Estimated by a model fitted to DFT

crystal  theory  remark  result
I4/mmm ZrH2 (112) on top of Pnnm Pd2B (101)  ML-predicted r²SCAN+rVV10  -  work of separation (WoS) 3.09 J/m2
F-43m GaAs (111)B on top of F-43m AlAs (111)B  ML-predicted r²SCAN+rVV10  -  work of separation (WoS) 1.58 J/m2
I4/mcm Hf2Ge (112) on top of P63/mmc Ta2AlC (0001)  ML-predicted r²SCAN+rVV10  -  work of separation (WoS) 4.55 J/m2
P6/mmm MgB2(10-11) on Fd-3m NdPt2(110)  ML-predicted r²SCAN+rVV10  -  work of separation (WoS) 2.9 J/m2
Fd-3m SrPd2(111) on Pmc21 AlInN2(010) [wurtzite (10-10)]  ML-predicted r²SCAN+rVV10  this method failed a lab check: work of separation  work of separation (WoS) 2.05 J/m2
I4/mmm MoSi2 (101) on top of P63/mmc Co (0001)  ML-predicted r²SCAN+rVV10  -  work of separation (WoS) 4.23 J/m2
Fm-3m NiSi2 (111) on top of P63/mmc AuSn (0001)  ML-predicted r²SCAN+rVV10  -  work of separation (WoS) 2.2 J/m2
P63/mmc BaAgSb (10-10) on top of Fd-3m C (100)  ML-predicted r²SCAN+rVV10  -  work of separation (WoS) 1.11 J/m2
Pa-3 PdAs2 (100) on top of Fm-3m SrS (100)  ML-predicted r²SCAN+rVV10  this method failed a lab check: work of separation  work of separation (WoS) 0.64 J/m2
Pnma Ru2Si(010) on F-43m ErNiSb(110)  ML-predicted r²SCAN+rVV10  this method failed a lab check: work of separation  work of separation (WoS) 3.19 J/m2
Im-3m Nb(110) on P63/mmc Zr2N2S(0001)  ML-predicted r²SCAN+rVV10  this method failed a lab check: work of separation  work of separation (WoS) 3.28 J/m2
P6/mmm HfB2(11-20) on Pm-3m ZrIr3(110)  ML-predicted r²SCAN+rVV10  -  work of separation (WoS) 5.53 J/m2
I41/a SrAu2O4 (110) on top of I-42d CuAlSe2 (110)  ML-predicted r²SCAN+rVV10  -  work of separation (WoS) 1.73 J/m2
P4/mmm TaRu(111) on C2/m Ni3Sn4(001)  ML-predicted r²SCAN+rVV10  -  work of separation (WoS) 3.43 J/m2
P63/mcm Y5Ge3 (0001) on top of F-43m GaSb (111)B  ML-predicted r²SCAN+rVV10  this method failed a lab check: work of separation  work of separation (WoS) 2.13 J/m2
Cmcm LaRh (010) on top of P63/mmc MnBi (10-10)  ML-predicted r²SCAN+rVV10  -  work of separation (WoS) 1.51 J/m2
Im-3m Na (100) on top of Cmcm NiB (110)  ML-predicted r²SCAN+rVV10  -  work of separation (WoS) 1.77 J/m2
P4/mmm TaRu (111) on top of P4/nmm CaHCl (001)  ML-predicted r²SCAN+rVV10  this method failed a lab check: work of separation  work of separation (WoS) 0.68 J/m2
Pm-3m FeCo (110) on top of P-3m1 SrMg2Bi2 (0001)  ML-predicted r²SCAN+rVV10  this method failed a lab check: work of separation  work of separation (WoS) 1.82 J/m2
R3m NiS (02-21) on top of P-3m1 PdTe2 (0001)  ML-predicted r²SCAN+rVV10  -  work of separation (WoS) 0.87 J/m2
Cmcm Ta3N5 (001) on top of P63/mmc LiNbO2 (0001)  ML-predicted r²SCAN+rVV10  -  work of separation (WoS) 1.9 J/m2
Pm-3m TlCl (110) on top of Pmc21 AlGaN2 (100) [wurtzite (11-20)]  ML-predicted r²SCAN+rVV10  -  work of separation (WoS) 0.62 J/m2
LiGaO2 (010) covered by Au (111)  ML-predicted r²SCAN+rVV10  this method failed a lab check: a work of adhesion's change between two substrates  interfacial cleavage energy 0.85 J/m2
I4/mmm WSi2 (001) on top of I4/m Ti4O5 (001)  ML-predicted r²SCAN+rVV10  -  work of separation (WoS) 2.41 J/m2